Estimates, from a fitted model

# ML-estimated highest optical mode frequency [cm^-1]; ML-estimated Young's modulus [GPa]; ML-estimated Debye temperature [K]
SrCu(SiO3)2: 1114, 108, 450
Ca1 Gd2 O4: 620, 150, 390
Mn1 O7 Se1 Tb2: 839, 133, 390
Ca0.96Pb0.04ZrF6: 627, 62, 330
Cu3PrSe3: 217, 73, 240
Ge2 O10 Sr3 Zn3: 818, 108, 390
Mg1 O6 Pb2 Se1: 867, 87, 290
Ce4 Ge3 N6 S3: 692, 140, 370